Surrogate-model predictions

{"compound": "cubic TiRu(110) on hexagonal Tm(0001)", "method": "estimated r²SCAN+rVV10", "work of separation W_sep [J/m2]": 3.63}